Rough figures, taken from calculations and perturbed at random

Within approximate HSE06, As occupying one Si site directly beside one H atom in an interstitial position in 4H-SiC is found to have an association energy for As_Si(+1) + H_i(-1) → As_Si–H_i(0) of 1.06 eV.
Within approximate r2SCAN, aluminum migration by the interstitial mechanism in HfO2 in P21/c (monoclinic, charge +3) is found to have a migration barrier (within the (1 0 0) plane) of 2.27 eV.
The Ca_Al-V_Al pair in sapphire (Al2O3) was studied in approximate HSE06 (remark: Ca_Al–v_Al can rearrange into a lower defect; v_Al can rearrange into a lower defect), where its binding energy (positive if they attract) (Ca_Al(-1) + v_Al(-2) → Ca_Al–v_Al(-3)) equals 0.14 eV.
In on Zn's site next to Mg on Zn's site in wurtzite ZnO in P63mc was studied in approximate HSE06, where its binding energy in the neutral charge state equals -0.16 eV.
Within approximate HSE06, the 1NN complex of a vacancy on the Ga sublattice with a vacant Sb site in zinc-blende GaSb in F-43m (remark: v_Sb can rearrange into a lower defect) is found to have a binding energy for v_Ga(-3) + v_Sb(+1) → v_Ga–v_Sb(-2) of 1.64 eV.
Within approximate HSE06, Zn substituting for Ga beside Hf substituting for Ga in beta-Ga2O3 is found to have a charge-neutral pair binding energy of 3.2 eV.
The nearest-neighbour configuration of P on the Si sublattice and substitutional Y on the Zr site in ZrSiO4 in I41/amd was studied in approximate HSE06, where its equilibrium binding energy at the valence band's top equals 0.37 eV.
Within approximate r2SCAN, diffusing Ga interstitials [+1] in fluorite CaF2 is found to have a migration barrier (in all three dimensions) of 1.45 eV.
Within approximate HSE06, F on O's site next to interstitial O in hexagonal La2O3 (remark: the host may rearrange around F_O–O_i(+1)) is found to have a stabilization energy of the pair in F_O(+1) + O_i(0) → F_O–O_i(+1) of 0.07 eV.
An Au_Si substitution next to P substituting for Si in diamond cubic Si was studied in approximate HSE06 (remark: at or just beyond a band edge in HSE06), where its thermodynamic +2/+1 level above the valence band equals -0.37 eV.
The P_Si-Ti_Hf pair in HfSiO4 in I41/amd was studied in approximate HSE06, where its -2/-3 charge-state transition energy above the VBM equals 6.61 eV.
The 1NN complex of a single W vacancy with O occupying one Se site in bulk 2H-WSe2 was studied in approximate HSE06, where its transition level above valence band (-2/-3) equals 1.65 eV.
The nearest-neighbour configuration of In on the Ga sublattice and Ca on the Ga sublattice in wurtzite GaN was studied in approximate HSE06, where its neutral-state association energy equals -0.11 eV.
N substituting for C in the first coordination shell of interstitial C in C in Fd-3m was studied in approximate HSE06, where its binding energy (positive if they attract) (N_C(0) + C_i(0) → N_C–C_i(0)) equals 5.76 eV.
Within approximate HSE06, Ga migration by the interstitial mechanism in ZnTe in F-43m (zinc-blende, charge +1) is found to have a migration barrier (in all three dimensions) of 0.68 eV.
Interstitially diffusing Ru [+1] in AlN (wurtzite, unpaired electrons: 1) was studied in approximate r2SCAN (remark: r2SCAN's barrier changed by +0.38 eV from the smaller supercell to the larger, so it may not be converged in the cell's size; The lowest form's or the saddle's largest moves, in the smaller cell and then in HSE06, add up to over 0.8 Å, so HSE06's value is less sure), where its migration barrier (within the (0 0 1) plane) equals 1.85 eV.